Surrogate-model predictions for possibly hypothetical materials (not simulated directly).

[ML-r2SCAN+rVV10] C12H18Cl3NO2Si2Ti (P-1, No. 2): predicted change in band gap per unit volumetric strain = 0.6 eV
[ML-r2SCAN+rVV10] AuInO2 (Pccm, No. 49): predicted change in band gap per unit volumetric strain = -0.9 eV
[ML-r²SCAN] NaCdVO4 (Pnma): predicted change in band gap per unit volumetric strain = -0.6 eV
[ML-r2SCAN+U] Na3LiNiRuO6 (C2, No. 5): predicted change in band gap per unit volumetric strain = 0.1 eV
[ML-r2SCAN+rVV10] Mg3ZnH2C8O8 (P-1): predicted change in band gap per unit volumetric strain = 1.2 eV
[ML-r2SCAN+rVV10] Hg7H9CuO2 (P-1, No. 2): predicted change in band gap per unit volumetric strain = 2.8 eV
[ML-r2SCAN+U] Ag2RuCl4 (C2/m, No. 12): predicted change in band gap per unit volumetric strain = 0.4 eV
[ML-r2SCAN+U] BaV4O10·4H2O (P-1): predicted change in band gap per unit volumetric strain = 0.7 eV
[ML-r²SCAN] Zn2Ti3O8 (Pmn2_1, No. 31): predicted change in band gap per unit volumetric strain = 0.1 eV
[ML-r2SCAN+rVV10] Bi2Ge2S7 (P1, No. 1): predicted change in band gap per unit volumetric strain = 1.8 eV
[ML-r²SCAN] Ta3Bi2Sb3O18 (Pc, No. 7): predicted change in band gap per unit volumetric strain = -3.2 eV
[ML-r²SCAN] BaSrB2O5 (P4/nnc, No. 126): predicted change in band gap per unit volumetric strain = -4.5 eV
[ML-r2SCAN+rVV10] Dy6H8S5 (R-3m) (remark: 4f levels left out): predicted change in band gap per unit volumetric strain = 1.8 eV
[ML-r²SCAN] BaCuSb2W2O12 (C2): predicted change in band gap per unit volumetric strain = 0.1 eV
[ML-r²SCAN] CeMnS2 (P21/c): predicted change in band gap per unit volumetric strain = 2.4 eV
[ML-r2SCAN+rVV10] C14H8Mn2As12W (P-1, No. 2): predicted change in band gap per unit volumetric strain = 2.0 eV
[ML-r²SCAN] RbNdO2 (R-3m, No. 166) (remark: 4f levels left out): predicted change in band gap per unit volumetric strain = 0.3 eV
[ML-r2SCAN+rVV10] Ge4H4AlIN2S (P-1, No. 2): predicted change in band gap per unit volumetric strain = 1.8 eV
[ML-r2SCAN+U] KSrCrS4 (Pnma, No. 62): predicted change in band gap per unit volumetric strain = 0.7 eV
[ML-r2SCAN+U] Ba7TaMn2FeAs4O23 (P2_1/c, No. 14): predicted change in band gap per unit volumetric strain = 3.3 eV
[ML-r²SCAN] MgAlSiN3 (Cc): predicted change in band gap per unit volumetric strain = -8.7 eV
[ML-r2SCAN+U] BaMo2O6 (C2/m, No. 12): predicted change in band gap per unit volumetric strain = 1.0 eV
[ML-r²SCAN] La2AgInS5 (Cmc2_1, No. 36): predicted change in band gap per unit volumetric strain = -0.2 eV
[ML-r²SCAN] caesium sulfamate (Pbcm, No. 57): predicted change in band gap per unit volumetric strain = -4.1 eV
[ML-r2SCAN+rVV10] Ac2Si2S7 (P-1, No. 2): predicted change in band gap per unit volumetric strain = 1.3 eV
[ML-r²SCAN] RbV2O6 (P-31m, No. 162): predicted change in band gap per unit volumetric strain = -0.3 eV
[ML-r2SCAN+rVV10] C5H12AlN (P21/c): predicted change in band gap per unit volumetric strain = -0.9 eV
[ML-r2SCAN+rVV10] K2SiSe3 (P-1, No. 2): predicted change in band gap per unit volumetric strain = -0.1 eV
[ML-r2SCAN+rVV10] Ca3BiP (Pm-3m): predicted change in band gap per unit volumetric strain = -2.2 eV
[ML-r²SCAN] Ca4OF6 (P4_2/nmc, No. 137): predicted change in band gap per unit volumetric strain = -5.1 eV
[ML-r²SCAN] In3Si2O8Cl (C2/c): predicted change in band gap per unit volumetric strain = -6.7 eV
[ML-r2SCAN+U] Ca2VO3(AsO4) (Cm): predicted change in band gap per unit volumetric strain = -1.5 eV